Note: every value here is a machine-learned estimate of the named method's result; none was calculated or measured. Some random noise has been added.

Question: For Ti(0001) deposited over 12.8 atoms of N per square nanometre on TiB(210) (FeB structure) (remark: this method has passed no lab check, and failed one on pairs that react), what is the relaxed work of adhesion in estimated r2SCAN+rVV10? Answer: 3.34 J/m².
The defect-pair binding energy (all species neutral, positive for attraction) for one Sr atom in place of a host Si atom and Sc at a site normally held by Ge on neighbouring sites in SiGe, ordered as zinc blende (the real alloy is random), according to estimated HSE06, is about 2.47 eV.
The short answer is that the estimated HSE06 pair stabilization energy (energy saved by combining two neutral defects into a neutral complex) for the nearest-neighbour configuration of Al at a site normally held by Si and Co substituting for Si in Si (Fd-3m) is about 0.41 eV.
[estimated HSE06] The pairing energy (isolated neutral defects minus neutral pair, positive if bound) for interstitial Fe immediately neighbouring an interstitial Nb atom in ZrSiO4 is 0.2 eV.
Estimated HSE06 defect-pair binding energy for a vacancy on the O sublattice directly beside the Pd-on-Mg substitution in rock-salt MgO (remark: all defects neutral): about 3.22 eV.
The estimated HSE06 prediction for the interstitial-to-cluster binding energy of Cl at an interstitial site trapped by a vacancy whose nearest neighbours include four Te in germanium (remark: all defects neutral) is 0.5 eV.
The estimated HSE06 result for the association energy (energy released on pairing, with all species neutral) of Si occupying one Ge site and an extra C atom between lattice sites in adjacent positions in the germanium lattice is about 0.7 eV.
The estimated r2SCAN+rVV10 relaxed film-substrate work of separation for the Pt(111)/Ni2B(101) (CuAl2 structure) junction incorporating 3.1e14 atoms/cm² of B (remark: this method has passed no lab check, and failed one on pairs that react) is 4.46 J/m².
